Output of a DFT surrogate for materials that may not exist (not simulated directly)

- La₉Al₅Tl₂CoIr in C2/m, no. 12: ML-r2SCAN meta-GGA rms Fermi velocity 2.36 ×10⁵ m/s
- LiZn5F12 in Cmmm: ML-r2SCAN meta-GGA rms Fermi velocity 1.48 ×10⁵ m/s
- TaZr₂CoCu₂Zn₃ in Amm2, no. 38: ML-r2SCAN meta-GGA rms Fermi velocity 2.25 ×10⁵ m/s
- Pt2SbTe3 in P-3m1: ML-r2SCAN meta-GGA rms Fermi velocity 6.99 ×10⁵ m/s
- La8RuAu5 in I-4: ML-r2SCAN meta-GGA rms Fermi velocity 1.70 ×10⁵ m/s
- SrAu₁₁Ge in P31m, no. 157: ML-r2SCAN meta-GGA rms Fermi velocity 6.90 ×10⁵ m/s
- TiRh₆Al in P4/mmm, no. 123: ML-r2SCAN meta-GGA rms Fermi velocity 3.95 ×10⁵ m/s
- Mg5InAl in Imma: ML-r2SCAN meta-GGA rms Fermi velocity 8.9 ×10⁵ m/s
- YV₃InC₃ in P6₃/mmc, no. 194: ML-r2SCAN meta-GGA rms Fermi velocity 2.77 ×10⁵ m/s
- Sc₅Rh₄Sn in P4/mmm, no. 123: ML-r2SCAN meta-GGA rms Fermi velocity 5.35 ×10⁵ m/s
- Ba3Sr4Ca5 in P-1: ML-r2SCAN meta-GGA rms Fermi velocity 2.12 ×10⁵ m/s
- NbCo₂Pd in P6₃/mmc, no. 194: ML-r2SCAN meta-GGA rms Fermi velocity 2.78 ×10⁵ m/s
- Y₃Sn₂Zn₃ in Immm, no. 71: ML-r2SCAN meta-GGA rms Fermi velocity 4.69 ×10⁵ m/s
- ThIr₂As in Pmmm, no. 47: ML-r2SCAN meta-GGA rms Fermi velocity 5.28 ×10⁵ m/s
- Sr₂AgSb₃ in Fmmm, no. 69: ML-r2SCAN meta-GGA rms Fermi velocity 5.70 ×10⁵ m/s
- Zr₅Fe₂Sb₅Pd₃ in F-43m, no. 216: ML-r2SCAN meta-GGA rms Fermi velocity 2.08 ×10⁵ m/s
- LaCu₂AuSi in I4mm, no. 107: ML-r2SCAN meta-GGA rms Fermi velocity 5.91 ×10⁵ m/s
- Sm₃Te₄ in Cmmm, no. 65: ML-r2SCAN+rVV10 rms Fermi velocity 7.06 ×10⁵ m/s
- BaIn18Ga2Bi10 in R-3: ML-r2SCAN+rVV10 rms Fermi velocity 5.37 ×10⁵ m/s
- PtLaNi₂Sn₄ in Amm2, no. 38: ML-r2SCAN meta-GGA rms Fermi velocity 6.05 ×10⁵ m/s
- La₅V₁₂Al₁₄ in Cmc2₁, no. 36: ML-r2SCAN meta-GGA rms Fermi velocity 1.46 ×10⁵ m/s
- Ca₂Ir₂Al in Immm, no. 71: ML-r2SCAN meta-GGA rms Fermi velocity 5.88 ×10⁵ m/s
- Cs(O₂)₄ in C2/m, no. 12: ML-r2SCAN meta-GGA rms Fermi velocity 1.67 ×10⁵ m/s
- Mn₂CrNi₇As₂P₂ in R-3m, no. 166: ML-r2SCAN meta-GGA rms Fermi velocity 3.08 ×10⁵ m/s
- Y₂Si₅ in Pmmn, no. 59: ML-r2SCAN meta-GGA rms Fermi velocity 6.95 ×10⁵ m/s
- Zr₃SnO in Cmcm, no. 63: ML-r2SCAN meta-GGA rms Fermi velocity 3.71 ×10⁵ m/s
- Sc3Fe6Ga5 in Immm: ML-r2SCAN meta-GGA rms Fermi velocity 2.69 ×10⁵ m/s
- Ba₂SrEu₃SbS₈ in P2₁, no. 4: ML-r2SCAN meta-GGA rms Fermi velocity 0.705 ×10⁵ m/s
- LaCe₂YNp₂Ge₈ in P2, no. 3: ML-r2SCAN meta-GGA rms Fermi velocity 1.92 ×10⁵ m/s
- CaLaPd₅Cu₂ in P4/mmm, no. 123: ML-r2SCAN meta-GGA rms Fermi velocity 6.60 ×10⁵ m/s
- V₃Cr₃B₄ in Amm2, no. 38: ML-r2SCAN meta-GGA rms Fermi velocity 3.15 ×10⁵ m/s
- Al₁₅V₆Si₂GeMo₁₂ in Imm2, no. 44: ML-r2SCAN meta-GGA rms Fermi velocity 2.20 ×10⁵ m/s